Machine-learning estimates, not calculations

[ML-predicted r²SCAN+rVV10] C2/m AlNbO4(20-1) on I4/mmm Sr2ZnN2(001): work of separation = 2.4 J m-2
[ML-predicted r²SCAN+rVV10] B2 TbZn(100) on a hexagonal Ta4AlC3(0001) substrate: work of separation = 3.5 J m-2
[ML-predicted r²SCAN+rVV10] face-centered cubic Pt(110) on a C11b TaNi2(001) substrate: work of separation = 5 J m-2
[ML-predicted r²SCAN+rVV10] Na(110) coating on Al2SiO5(101) (remark: this method failed a lab check: a work of adhesion's change between two substrates): work of separation = 0.9 J m-2
[ML-predicted r²SCAN+rVV10] Fddd Ag2SeO4(111) on I4/mmm CaO2(001): work of separation = 0.6 J m-2
[ML-predicted r²SCAN+rVV10] monoclinic Ni3Sn4(100) on a L12 ThRh3(100) substrate: work of separation = 3.8 J m-2
[ML-predicted r²SCAN+rVV10] P21/m Nb2Se3(10-1) on Fd-3m Si(111) (remark: this method failed a lab check: work of separation): work of separation = 1.2 J m-2
[ML-predicted r²SCAN+rVV10] rhombohedral Ni3C(10-14) on a zinc-blende AgI(110) substrate (remark: this method failed a lab check: work of separation): work of separation = 1.7 J m-2